Estimates, from a fitted model

# ML-estimated band gap [eV]; ML-estimated elastic modulus E [GPa]; ML-estimated formation enthalpy [eV/atom]
MnPd2O4: 0.8, 130, -1.13
Cs2Si3S10As2: 2.9, 24, -0.83
In2Se2.8Te0.2: 1.6, 36, -0.61
Li2ZrSeO6: 4.1, 190, -2.22
Tl2AlGd3Yb2S10: 2.1, 67, -1.86
NNiSb: 0.60, 160, 0.01
ScCsTe2O6: 3.9, 53, -2.03
InAlSb2: 1.1, 65, -0.21
Te3P2SO2F12: 3.2, 18, -2.07
Ba2K2Te3: 2.8, 28, -1.65
Sr6C2CrN7: 1.7, 74, -0.89
Zn0.88Hg0.12Te: 1.6, 58, -0.53
ScKTe2: 1.7, 49, -1.44
Rb2Na0.5K0.5FeCl6 (Fm-3m): 2.2, 25, -1.82
Au0.04Ag1.96PdO2: 0.31, 53, -0.35
Zn0.8Hg0.2S: 2.5, 77, -0.85
Mn0.9Be0.1S2: 2.0, 90, -0.73
Rb2HgSn2S6: 2.5, 28, -0.79
Hf0.9Si2.1P4: 0.8, 110, -0.52
Al0.2In0.8N: 1.6, 170, -0.38
Ag2Sn0.98Ca0.02F6: 3.9, 29, -2.01
La1.9Ga0.1S3: 2.7, 80, -2.40
ReRb2H9: 5.5, 19, -0.24
B0.04Ga0.96As: 1.4, 110, -0.38